At the ML-DFT-r2SCAN level, Ca4Rh2O9 (P21/c) (remark: without LO-TO splitting) shows a top optical phonon of 699 cm-1.
According to ML-r²SCAN+rVV10, BHgS3SeZn2 (Fdd2, orthorhombic) (remark: without LO-TO splitting) has a top optical phonon of 715 cm-1.
At the ML-r²SCANh level, ordered Mg0.2Cd0.8O (P3m1, trigonal) (remark: without LO-TO splitting) shows a top optical phonon of 584 cm-1.
According to ML-r²SCAN+rVV10, SiTe3Tl2 (P-1, triclinic) (remark: without LO-TO splitting) has a top optical phonon of 400 cm-1.
According to ML-r²SCAN+rVV10, CaGeSe2 (Fmm2) (remark: without LO-TO splitting) has a top optical phonon of 227 cm-1.
According to ML-DFT-r2SCAN, C6N6Ni3Ta4Zn3 (Amm2, orthorhombic) (remark: without LO-TO splitting) has a top optical phonon of 1653 cm-1.
At the ML-r²SCAN+U level, Nb2CrC2O6F7 (P-62c) (remark: without LO-TO splitting) shows a top optical phonon of 1629 cm-1.
According to ML-r²SCAN+rVV10, Be4Sb2Te3 (P-1) (remark: without LO-TO splitting) has a top optical phonon of 569 cm-1.
At the ML-r²SCAN+rVV10 level, AlIn2P4Se2Tl3 (P2/m, monoclinic) (remark: without LO-TO splitting) shows a top optical phonon of 413 cm-1.
At the ML-DFT-r2SCAN level, C2F15MgO24P9S2 (R-3, rhombohedral) (remark: without LO-TO splitting) shows a top optical phonon of 1353 cm-1.
According to ML-DFT-r2SCAN, As2F2Ga2O7 (P-1, triclinic) (remark: without LO-TO splitting) has a top optical phonon of 963 cm-1.
According to ML-DFT-r2SCAN, BaIn6Pt (P4/mmm, tetragonal) (remark: without LO-TO splitting) has a top optical phonon of 175 cm-1.
According to ML-r²SCAN+U, Zr3TiO8 (Ia-3) (remark: without LO-TO splitting) has a top optical phonon of 756 cm-1.
At the ML-DFT-r2SCAN level, BaMg3O4 (Cmmm, orthorhombic) (remark: without LO-TO splitting) shows a top optical phonon of 618 cm-1.
At the ML-r²SCAN+rVV10 level, SrSnS3 (R-3) (remark: without LO-TO splitting) shows a top optical phonon of 326 cm-1.
At the ML-r²SCAN+rVV10 level, Hg2Cl3 (C2/m) (remark: without LO-TO splitting) shows a top optical phonon of 298 cm-1.
At the ML-r²SCAN+rVV10 level, AuBiS2 (Pm, monoclinic) (remark: without LO-TO splitting) shows a top optical phonon of 349 cm-1.
According to ML-DFT-r2SCAN, InSbO4 (I41md) (remark: without LO-TO splitting) has a top optical phonon of 778 cm-1.
According to ML-DFT-HSE06, BaPt2O5 (Cm) (remark: without LO-TO splitting) has a top optical phonon of 680 cm-1.
According to ML-HSEsol, CuZnAlTe3 (Cm) (remark: without LO-TO splitting) has a top optical phonon of 335 cm-1.
According to ML-DFT-r2SCAN, CuAsF6 (P-31c) (remark: without LO-TO splitting) has a top optical phonon of 627 cm-1.
At the ML-r²SCAN+rVV10 level, Ag3KTe2 (P21/c, monoclinic) (remark: without LO-TO splitting) shows a top optical phonon of 154 cm-1.
According to ML-DFT-r2SCAN, Sn7Zr3O20 (Cmmm) (remark: without LO-TO splitting) has a top optical phonon of 781 cm-1.
According to ML-DFT-HSE06, Sr6Zn2Ge4O13 (P-3m1) (remark: without LO-TO splitting) has a top optical phonon of 823 cm-1.
At the ML-r²SCAN+U level, LaOS2Sn (P4/nmm, tetragonal) (remark: without LO-TO splitting) shows a top optical phonon of 487 cm-1.
At the ML-DFT-r2SCAN level, LuO4Zn (Cm, monoclinic) (remark: without LO-TO splitting) shows a top optical phonon of 1170 cm-1.
At the ML-r²SCAN+U level, TlMnF4 (P4/n) (remark: without LO-TO splitting) shows a top optical phonon of 577 cm-1.
According to ML-PBE0, Ca3Ge3O15Ti2Zr (C2/c, monoclinic) (remark: without LO-TO splitting) has a top optical phonon of 882 cm-1.
At the ML-DFT-r2SCAN level, MnRuSb2 (P-3m1) (remark: without LO-TO splitting) shows a top optical phonon of 227 cm-1.
According to ML-r²SCAN+U, MgNb2Si4O12 (C2) (remark: without LO-TO splitting) has a top optical phonon of 1110 cm-1.
According to ML-DFT-r2SCAN, BaO10Ti3Y2 (Cmcm, orthorhombic) (remark: without LO-TO splitting) has a top optical phonon of 851 cm-1.
According to ML-r²SCAN+U, CoGe2KO6 (C2/c, monoclinic) (remark: without LO-TO splitting) has a top optical phonon of 889 cm-1.